Estimates from a network trained on simulations for real and hypothetical materials.

Calculations on the Pbcn CaNb₂O₆(010)/Fd3̄m ZnGa₂O₄(110) interface with ML-r²SCAN+rVV10 with HSE06 band edges yield a hole barrier from CaNb₂O₆ into ZnGa₂O₄ of -0.5 eV.
Calculations on the P4₂/nmc HfO₂(001)/F4̄3m TiPtGe(100) interface with ML-r²SCAN+rVV10 with HSE06 band edges yield a hole barrier from HfO₂ into TiPtGe of -4.2 eV.
Calculations on Hg12Cd5GaSe6Te12 in Cm with ML-HSEsol yield an estimated energy band gap of 0.0 eV.
With an ML model of a dielectric-dependent hybrid + spin-orbit coupling, we obtain for the LaAlₓGa₁₋ₓO₃ (x = 0.25)–AgSbO₃ heterointerface, pseudomorphic on Sr₀.₅Pb₀.₅Ti₀.₇₅Ge₀.₂₅O₃(001) (remark: this method failed a lab check) a hole barrier from LaAl₀.₂₅Ga₀.₇₅O₃ into AgSbO₃ of -0.6 eV.
With ML-r2SCAN meta-GGA, we obtain for Al₁₆Hf₂Ca₇ in P4/m, #83 an unscreened plasma frequency of 2.8 eV.
Calculations on amorphous Cu51Zr27Te22 oxide with ML-r²SCAN+rVV10 (remark: a learned potential made the glass) yield a formation energy per atom of -2.0 eV per atom.
With ML-HSE06 with spin-orbit coupling where it matters, over all directions, we obtain for C4H12O3P2 in C2/c an electron effective mass of 0.8 m_0.
Calculations on the neutral Ni vacancy (V_Ni) in In₉Ni₄Nd₁₁ in Cmmm, #65 (Ni-rich chemical potentials) with ML-r2SCAN meta-GGA yield an energy of formation of 0.6 eV.